Compound; Space group; Theory; Density-of-states mass of conduction electrons [m_0]
K₂EuWO₈As; R3̄m; ML-r²SCAN; 14.2